According to ML-RPBE, the (210) face of cementite-type Cr3C has a RPBE-calculated hydrogen adsorption energy ΔE_H* of -0.84 eV.

At the ML model of the study of adsorption in HSE06+D4 (starting from r2SCAN's structures) level, the (100) surface of In2BAs3 in Pmn21 shows an O adsorption energy (HSE06+D4) of 0.35 eV.

According to ML-RPBE, the (100) surface of MnFeSi5 in Pm has an energy of adsorption of CH3 (GGA-RPBE) of 0.35 eV.

According to ML-r²SCAN, the (001) surface of Ti3Be2V2Fe5Si2 in Cm has a H adsorption energy (r2SCAN) of -1.06 eV.